Estimates from a network trained on simulations for known or invented materials.

With ML-r²SCAN+rVV10, we obtain for amorphous Ge36Sb10Te54 (remark: a learned potential made the glass) a density ρ of 5.6 g/cm3.
Calculations on As₈Ag₈₀S₁₂ glass with ML-r²SCAN+rVV10 (remark: a learned potential made the glass) yield a density ρ of 8.4 g/cm3.